Estimated by a model fitted to DFT

We ran ML-estimated HSE06 on a nearest-neighbor pair of an extra, interstitial H atom and Re replacing a Zn atom in wurtzite ZnO and found that its binding energy with pair and constituents neutral is -0.23 eV.
When migration of interstitial Co in ZnS (space group F-43m) (zinc-blende, charge +2) is calculated with ML-predicted r2SCAN, the energy barrier for diffusion (excluding formation) is 0.48 eV.
When the interstitial Fe atom, q = +1 in 3C-SiC is calculated with ML-estimated r2SCAN, the kinetic barrier to long-range diffusion is 2.56 eV.
We ran estimated HSE06 on Li on Ga's site next to Te on O's site in beta-Ga2O3 (space group C2/m) and found that its E_B (neutral) is 3.12 eV.
When Cl(i) in charge state -1 in MoS2 (bulk 2H) is calculated with ML-estimated r2SCAN, the hopping barrier for long-range diffusion is 0.98 eV.
When migration of interstitial W in GaAs (space group F-43m) (zinc-blende, charge +1) is calculated with ML-HSE06, the activation energy for migration is 1.25 eV.
When a Lu_Zr substitution paired with molybdenum substituting for zirconium in monoclinic ZrO2 is calculated with estimated HSE06, the binding energy (Fermi level at the host's own trapped hole's level) is 0.08 eV.
When Ge at a site normally held by Hf adjacent to one B atom in place of a host Si atom in hafnon, HfSiO4 is calculated with surrogate HSE06, the neutral binding energy is 0.37 eV.
When the Mg_Ca-O_i complex in fluorite CaF2 is calculated with surrogate HSE06 (remark: shallow levels aren't counted), the 0/-1 level, VBM-referenced is 4.16 eV.
We ran ML-predicted HSE06 on an Y atom occupying a Hf site next to interstitial Li in monoclinic HfO2 (remark: shallow levels aren't counted) and found that its ε(+1/0) − E_V is 0.28 eV.
When bromine migration by the interstitial mechanism in LaAlO3 (space group R-3c) (rhombohedral, charge -1) is calculated with ML-estimated r2SCAN, the energy barrier for diffusion (excluding formation) is 1.25 eV.
When the first-neighbour pair formed by an extra Cl atom between lattice sites and substitutional Ta on the Al site in α-Al2O3 is calculated with ML-estimated HSE06 (remark: shallow levels aren't counted), the transition level above valence band (-1/-2) is 7.71 eV.
We ran surrogate HSE06 on the 1NN complex of an interstitial H atom with a single Cd atom replacing Ge in alpha-quartz GeO2 (space group P3121) (remark: shallow levels aren't counted) and found that its charge transition level (+1/0) below the conduction band minimum is 4.3 eV.
We ran ML-HSE06 on the Mn interstitial next to Ge occupying one Y site in cubic Y2O3 and found that its binding energy associated with Ge_Y(-1) + Mn_i(0) → Ge_Y–Mn_i(-1) is 1.08 eV.
We ran ML-estimated HSE06 on the Si_Sn substitutional defect next to Cu occupying one Sn site in rutile SnO2 and found that its complex binding energy, Cu_Sn(+1) + Si_Sn(+1) → Cu_Sn–Si_Sn(+2) is 0.51 eV.
We ran estimated r2SCAN on the -1 state of Br in interstitial configuration in bulk 2H-WS2 and found that its migration barrier is 1.02 eV.
When a complex of a silicon atom occupying an aluminum site and strontium in place of one aluminum atom in wurtzite AlN is calculated with ML-predicted HSE06, the binding energy (positive if they attract) (Si_Al(+1) + Sr_Al(+1) → Si_Al–Sr_Al(+2)) is -0.02 eV.
We ran ML-estimated HSE06 on a vacancy on the Sn sublattice as a nearest neighbour of one Sr atom in place of a host Sn atom in α-SnO (space group P4/nmm) and found that its complex binding energy, Sr_Sn(0) + v_Sn(-2) + h⁺ → Sr_Sn–v_Sn(-1) is 0.58 eV.
We ran surrogate HSE06 on a complex of boron at an indium site and a nitrogen atom occupying an oxygen site in c-In2O3 (remark: shallow levels aren't counted) and found that its transition level above valence band (+1/0) is 2.15 eV.
We ran ML-r2SCAN on diffusing Cr interstitials, q = +2 in zinc-blende ZnTe and found that its hopping barrier for long-range diffusion is 0.72 eV.
When one O atom in place of a host Be atom directly beside Ba occupying one Be site in wurtzite BeO is calculated with ML-estimated HSE06, the energy lowering upon pairing, Ba_Be(0) + O_Be(0) → Ba_Be–O_Be(0) is 2.14 eV.
When Cr_i [+3] in InP (zinc-blende) is calculated with ML-HSE06, the migration barrier is 1.49 eV.
We ran ML-r2SCAN on Cr(Pt) diffusing via V(Pt) in Pt (fcc) and found that its migration barrier is 1.3 eV.
We ran ML-predicted HSE06 on a C atom occupying a N site next to Y on the Si site in beta-Si3N4 and found that its pair binding energy (C_N(+1) + Y_Si(0) → C_N–Y_Si(+1)) is 0.86 eV.
We ran ML-predicted HSE06 on the In_Mg-Li_Mg complex in B1 MgO and found that its binding energy (Fermi level at mid-gap) is 0.46 eV.
We ran ML-HSE06 on Ca substituting for Zr paired with Cu substituting for Zr in HfZrO4 (space group Pc) (an ordered alloy) (remark: shallow levels aren't counted) and found that its position of the 0/-1 level above the VBM is 0.88 eV.
When a single Se atom replacing Si in the first coordination shell of Cr at an interstitial site in diamond cubic Si (space group Fd-3m) is calculated with ML-estimated HSE06, the binding energy at E_F = mid-gap is 0.54 eV.
When one Co atom in an interstitial position adjacent to one Al atom in place of a host Zn atom in sphalerite ZnSe is calculated with ML-HSE06, the fixed-charge binding energy for Al_Zn(+1) + Co_i(+1) → Al_Zn–Co_i(+2) is -0.37 eV.
We ran surrogate HSE06 on interstitially diffusing Ga [+3] in SiO2 (space group P3221) (α-quartz) and found that its migration barrier is 0.22 eV.
When the P-on-C substitution next to a single F interstitial in diamond (C) is calculated with ML-HSE06, the binding energy of the 0 complex is 0.97 eV.
We ran ML-estimated r2SCAN on migration of the vanadium interstitial in anatase titanium(IV) oxide (triply positive) and found that its migration barrier is 1.11 eV.
When Mo occupying one Ga site as a nearest neighbour of Zr occupying one Ga site in 3C-GaP is calculated with estimated HSE06, the binding energy (Fermi level at the conduction band's bottom) is 0.38 eV.